Calculated results with some random noise added

sapphire (Al$_2$O$_3$), complex of magnesium on the aluminum site and gallium on the aluminum site (Mg$_\text{Al}$–Ga$_\text{Al}$); approximate hybrid DFT (HSE06); (+2/+1) level's depth below the conduction band minimum 7.62 eV